Compound & Symmetry & Method & Curie–Weiss θ [K] \\
\hline
CrWO$_{4}$ & Cmmm & ML-r2SCAN meta-GGA & 198 \\